Rough figures, taken from calculations and perturbed at random

crystal, symmetry, system, theory, remark, result
monoclinic Ga2O3, -, substitutional Si on the Ga site with the Ge-on-Ga substitution as its nearest neighbour, approximate HSE06, at or just beyond a band edge in HSE06, position of the +2/0 level above the VBM 4.1 eV
HfO2, Pca21, N on the O sublattice next to the F-on-O substitution, approximate HSE06, the host may rearrange around F_O–N_O(+6); F_O–N_O(+6) may not be converged; F_O–N_O(+5) may not be converged, transition level above valence band (+6/+5) 0.1 eV
diamond cubic Si, Fd-3m, first-neighbour pair formed by a single Si vacancy and Li at an interstitial site, approximate HSE06, the atom fills the vacancy, location of ε(0/-1) above the valence band edge 0.51 eV
wurtzite GaN, -, H_i defect and Sc on the Ga sublattice on neighbouring sites, approximate HSE06, -, transition level above valence band (+1/-1) 1.87 eV